Surrogate-model predictions

ML-estimated HSE06 predicts that As on O's site next to Br on O's site in litharge-type SnO (remark: shallow levels aren't counted) has a +1/0 charge-state transition energy above the VBM of 0.05 eV.